Estimates for ideal, clean interfaces

hexagonal Ti (0001)/tetragonal Ti3Ge (101)
functional: ML-predicted r²SCAN+rVV10
work of separation per unit area: 4.09 J/m2

hexagonal PdTe (10-10)/pyrite-type CuS2 (110)
functional: ML-predicted r²SCAN+rVV10
work of separation per unit area: 0.7 J/m2

hexagonal TiB2 (10-12)/cubic YbHg (110)
functional: ML-predicted r²SCAN+rVV10
work of separation per unit area: 2.58 J/m2

Ca (001) coating on Y2Si2O7 (110)
functional: ML-predicted r²SCAN+rVV10
remark: this method failed a lab check: a work of adhesion's change between two substrates
interface separation energy: 1 J/m2

orthorhombic ThSe2 (101)/monoclinic As2S3 (010)
functional: ML-predicted r²SCAN+rVV10
work of separation per unit area: 0.28 J/m2

tetragonal YB4 (100)/orthorhombic Fe3Al2Si4 (001)
functional: ML-predicted r²SCAN+rVV10
work of separation per unit area: 2.95 J/m2

hexagonal Sr (10-10)/monoclinic TaAs2 (10-1)
functional: ML-predicted r²SCAN+rVV10
work of separation per unit area: 2.17 J/m2

β′-TaRu (101)/rock-salt ThP (100)
functional: ML-predicted r²SCAN+rVV10
work of separation per unit area: 2.61 J/m2